A fitted model's guesses for known or invented materials (not first-principles results):

Within ML-hybrid DFT (HSE06), Sm(SO4)(OH) (P21/c) (remark: 4f levels left out) is found to have an estimated band gap of 7.55 eV.